ML estimates for real and hypothetical materials (not first-principles results)

Calculations on Bi2Se3 monolayer/NiSi2(110) with ML-r²SCAN+rVV10 with HSE06 band edges (remark: this method failed a lab check) yield a φBn of -0.69 eV.
Calculations on monolayer MoSSe (Se side down) on CoSi2(111) with ML-r²SCAN+rVV10 with HSE06 band edges (remark: this method failed a lab check) yield a φBn of 1.41 eV.